CuTi2SbO6 [P-3, trigonal] by ML-r²SCAN+rVV10 -> estimated bandgap energy 0.9 eV
Cr (110) contact to single-layer ZrNCl by ML-r²SCAN+rVV10 -> unrelaxed W_sep 0.9 J/m^2
Pu2AgGe2 [Immm, orthorhombic], (011) surface by ML-r2SCAN -> workfunction 3.4 eV
Hf3Ir3GaGe2 [P-62m, hexagonal] by ML-r2SCAN -> ω_p 3.6 eV